Formula; Space group; Functional; Hole density-of-states effective mass [m₀]
orthorhombic Li₂CdSiSe₂S₂; Fmm2, #42; ML-r2SCAN; 1.79